Predictions of a model fitted to DFT.

Compound & Symmetry & System & Theory & Remark & Result \\
\hline
amorphous Si9Te91 & - & - & ML-r2SCAN+D3 & a learned potential made the glass & estimated gap without tail states 0.9 eV \\
intermetallic Ti$_{5}$RhPd$_{4}$ & P4/mmm, No. 123 & - & ML-r²SCAN & - & shear modulus 57 GPa \\
KTa0.75Nb0.25O3/LaAl0.5Sc0.5O3 on NdGaO3(001) & - & - & an ML model of a dielectric-dependent hybrid+SOC & this method failed a lab check & electron barrier from the first layer into the second 3.0 eV \\
(MgO)$_{0.58}$(SiO$_{2}$)$_{0.21}$(GeO$_{2}$)$_{0.17}$(SrO)$_{0.04}$ glass & - & - & ML-r2SCAN+rVV10 & a learned potential made the glass & Young's modulus 102 GPa \\
RbLi2Sc3O6 & P-3m1 & - & ML-r²SCAN & without LO-TO splitting & top optical phonon 669 cm⁻¹ \\
Ag$_{2}$O$_{3}$ (010) (Fdd2) grown on HgF$_{2}$ (100) (Fm$\bar{3}$m) & - & - & ML-r2SCAN+rVV10 with HSE06 band edges & - & valence offset (film less substrate) 0.6 eV \\
YRh/Ge (100) metal-semiconductor junction & - & - & ML-r²SCAN & - & interface energy -0.2 J/m² \\
K$_{2}$Si$_{3}$H$_{14}$C$_{3}$O$_{6}$ & Pmmn, No. 59 & hydrogen interstitial, in the growth that favours it most & ML-r2SCAN with HSE06 band edges & further charges may be stable & formation energy with Fermi level in mid gap 1.4 eV \\